The numbers that follow are not calculations or measurements: all are machine-learned estimates of what the specified method would give. Some random noise has been added.

ML-r2SCAN+rVV10 | the Cu(111)/NiGe(011) junction incorporating oxygen impurities at 4.2e14 cm⁻² (remark: this method has passed no lab check, and failed one on pairs that react) | separation energy per unit area (after relaxation, impurity kept on the side that minimizes the energy) | about 2.1 J/m²
Going by ML-r2SCAN+rVV10, the relaxed separation work (lower of the values for leaving the impurity on the film or on the substrate) for the Ir(111)/tetragonal zirconia-structured HfO2(101) stack with hydrogen at an areal density of 13.4 nm^-2 between the layers (remark: this method failed a lab check: a work of adhesion's change between two substrates) should be 0.92 J/m².
Based on ML-r2SCAN+rVV10, the work of separation (relaxed separated slabs minus the joined interface, per unit area, with the impurity on its preferred side) for the Ag(001)/MoB2(10-14) interface with aluminum at a coverage of 0.78 ML (remark: this method has passed no lab check, and failed one on pairs that react) is estimated at 2.7 J/m².
In the case of Y-terminated YB2(11-21) covered first with chlorine at an areal density of 13.2 nm^-2 and then with NiAl(110) (remark: this method has passed no lab check, and failed one on pairs that react), the separation energy per unit area (after relaxation, impurity kept on the side that minimizes the energy) from ML-r2SCAN+rVV10 is 0.4 J/m².
The table lists the ML-r2SCAN relaxed adhesion energy (work per area to split the interface, minimized over which surface keeps the impurity) for Ag(001)/tungsten carbide-structured TaN(10-10) with 12.9 atoms/nm² of boron between film and substrate (remark: not checked against measurements) as about 1.1 J/m².
We report the ML-r2SCAN relaxed separation work for B-terminated TaB2(0001) covered first with carbon at 1.43 monolayer coverage and then with Tl(0001) (remark: not checked against measurements) as about 0.01 J/m².
For the work of separation after relaxation of the interface between Bi(0001) and TaN-terminated tungsten carbide-structured TaN(10-11) containing 1.2e15 atoms/cm² of carbon (remark: this method has passed no lab check, and failed one on pairs that react), ML-r2SCAN+rVV10 yields about 0.4 J/m².
If you need the relaxed work of separation for Tl(0001) bonded to β-gallia-structured Ga2O3(100) with 1.1e15 atoms/cm² of silicon in between (remark: this method failed a lab check: a work of adhesion's change between two substrates), ML-r2SCAN+rVV10 gives 0.5 J/m².
If ML-r2SCAN+rVV10 is used for AgMg(110) on N-terminated Ta2N(11-21) with 6.9e14 atoms/cm² of sulfur where the two meet (remark: this method has passed no lab check, and failed one on pairs that react), the resulting relaxed adhesion energy (work per area to split the interface, minimized over which surface keeps the impurity) is 1.4 J/m².
At the ML-r2SCAN+rVV10 level, the work of separation for an overlayer of In(101) on LiNbO3(11-20) with 7.9e14 phosphorus atoms per square centimetre at the buried interface (remark: this method failed a lab check: a work of adhesion's change between two substrates) is 0.53 J/m².
Entry for Cu(111) deposited over 7.8 atoms/nm² of boron on Hf-terminated HfB2(0001) (remark: this method has passed no lab check, and failed one on pairs that react): ML-r2SCAN+rVV10 relaxed interfacial work of separation = 3.95 J/m².
Density functional theory with ML-r2SCAN puts the relaxed film-substrate work of separation for the Ni(111)/β-silicon nitride-structured Si3N4(0001) boundary decorated with phosphorus at a coverage of 2/3 ML (remark: not checked against measurements) at 1.5 J/m².
This section concerns Co-terminated CoSi(111) coated with Au(111), with 8.0 carbon atoms per square nanometre at the boundary (remark: not checked against measurements), whose relaxed work of separation in ML-r2SCAN is 0.8 J/m².
ML-r2SCAN puts the separation energy per unit area (after relaxation, impurity kept on the side that minimizes the energy) for the Sc(0001)-on-B-terminated ZrB2(0001) interface carrying 8.2e14 hydrogen atoms per square centimetre (remark: not checked against measurements) at about 6.1 J/m².
Within the ML-r2SCAN+rVV10 approximation, the relaxed work of separation for Pt(111) on SnO2(101) with an amount of oxygen equivalent to 2/3 ML trapped beneath the film (remark: this method failed a lab check: a work of adhesion's change between two substrates) takes the value about 1.23 J/m².
With ML-r2SCAN, the work of separation (relaxed separated slabs minus the joined interface, per unit area, with the impurity on its preferred side) for Pt3Sn(111) on Y2Si2O7(110) with chromium at 0.17 monolayer coverage trapped beneath the film (remark: not checked against measurements) is 1.29 J/m².
System: the interface between Cu(001) and N-terminated tungsten carbide-structured TaN(0001) containing 10.6 atoms/nm² of oxygen (remark: this method has passed no lab check, and failed one on pairs that react); functional: ML-r2SCAN+rVV10; work of separation: about 0.9 J/m².
The ML-r2SCAN+rVV10 result for the relaxed separation work (lower of the values for leaving the impurity on the film or on the substrate) of TiN(001) coated with Ni(001), with 0.38 ML of oxygen at the boundary (remark: this method has passed no lab check, and failed one on pairs that react) is about 1.63 J/m².
